Output of a DFT surrogate for real and hypothetical materials (not first-principles results)

[ML-r2SCAN] tetragonal Zr6CN2 (space group No. 136), (111) facet: work function = 3.57 eV